1. amorphous silicon hafnium calcium oxynitride (Si0.49Hf0.27Ca0.24O1.392N0.246): ML-r²SCAN (remark: a learned potential made the glass) low-frequency dielectric constant 10.4
2. amorphous Co74Ge26 oxide: ML-r²SCAN (remark: a learned potential made the glass) low-frequency dielectric constant 11.4